Task: estimate the ML-PBEsol result for MnCoSb₂ (space group I4₁md).
Answer: incompressibility 119 GPa

Q: What does ML-r2SCAN+rVV10 give for amorphous Al54Si46 oxynitride with 68% N (remark: a learned potential made the glass)?
A: The mass per unit volume is 3.05 g/cc.